Surrogate-model predictions

estimated r2SCAN+rVV10 run on R32 Ni3S2(10-11) on P6/mmm YCo5(11-21) finished: work of separation = 2.7 J/m²
estimated r2SCAN+rVV10 run on Pm-3m HoHg(111) on C2/m MgV2O6(001) (remark: this method failed a lab check: work of separation) finished: work of separation = 2.4 J/m²
estimated r2SCAN+rVV10 run on hexagonal MgB₂(0001)/zinc-blende BeTe(111)B interface (remark: this method failed a lab check: work of separation) finished: work of separation = 1.5 J/m²
estimated r2SCAN+rVV10 run on CaMoO₄(001) (scheelite structure)–Pb(001) interface (remark: this method failed a lab check: a work of adhesion's change between two substrates) finished: work of separation = 0.4 J/m²
estimated r2SCAN+rVV10 run on stannite Cu₂CdGeTe₄(001)/zinc-blende ZnTe(100) interface finished: work of separation = 0.7 J/m²
estimated r2SCAN+rVV10 run on P63/mmc Zr(10-10) on I41/amd ScPO4(110) (remark: this method failed a lab check: work of separation) finished: work of separation = 1.4 J/m²
estimated r2SCAN+rVV10 run on cubic ScPd₃(111)/γ′-Cu₃Al(001) interface finished: work of separation = 3.4 J/m²
estimated r2SCAN+rVV10 run on orthorhombic In₄Te₃(010)/monoclinic SrAl₄O₇(001) interface finished: work of separation = 0.6 J/m²
estimated r2SCAN+rVV10 run on grossite CaAl₄O₇(100)/tetragonal BaTe₃(100) interface finished: work of separation = 0.3 J/m²
estimated r2SCAN+rVV10 run on hexagonal Mo₂GaC(0001)/orthorhombic GdAlO₃(110) interface (remark: this method failed a lab check: work of separation) finished: work of separation = 2 J/m²
estimated r2SCAN+rVV10 run on cubic MgSe₂(110)/monoclinic Cu₂GeS₃(010) interface finished: work of separation = 0.6 J/m²
estimated r2SCAN+rVV10 run on α2-Ti₃Al(10-10)/CrB-type NiB(010) interface finished: work of separation = 4.1 J/m²
estimated r2SCAN+rVV10 run on cubic BaZrO₃(100)/orthorhombic Pb₂OClF(010) interface finished: work of separation = 0.5 J/m²
estimated r2SCAN+rVV10 run on cubic HoTl(110)/Td-WTe₂(001) interface finished: work of separation = 0.9 J/m²
estimated r2SCAN+rVV10 run on rutile IrO₂(101)/orthorhombic AlO₂H(100) interface (remark: this method failed a lab check: work of separation) finished: work of separation = 2.6 J/m²
estimated r2SCAN+rVV10 run on trigonal Ti₃O(0001)/hexagonal BeO(0001)B interface (remark: this method failed a lab check: work of separation) finished: work of separation = 3.3 J/m²
estimated r2SCAN+rVV10 run on P4/mmm MnPd(001) on Pnma FeB(001) finished: work of separation = 4.1 J/m²
estimated r2SCAN+rVV10 run on Cu(111) on TiO2(101) (anatase structure) (remark: this method failed a lab check: a work of adhesion's change between two substrates) finished: work of separation = 0.7 J/m²
estimated r2SCAN+rVV10 run on tetragonal CuAu(101)/hexagonal WC(10-11) interface finished: work of separation = 3.2 J/m²
estimated r2SCAN+rVV10 run on monoclinic CaGa₄O₇(100)/rhombohedral LaAlO₃(10-11) interface finished: work of separation = 2.1 J/m²
estimated r2SCAN+rVV10 run on TiSi-terminated Ti₅Si₃(10−11) (Mn5Si3 structure)–La(001) interface (remark: this method has passed no lab check, and failed one on pairs that react) finished: work of separation = 2.6 J/m²
estimated r2SCAN+rVV10 run on half-Heusler LiZnN(110)/cubic Ge(111) interface finished: work of separation = 1.6 J/m²
estimated r2SCAN+rVV10 run on orthorhombic CoB(210)/bcc W(111) interface finished: work of separation = 4.7 J/m²
estimated r2SCAN+rVV10 run on L10 MnPt(110)/rhombohedral SbI₃(01-12) interface (remark: this method failed a lab check: work of separation) finished: work of separation = 1.2 J/m²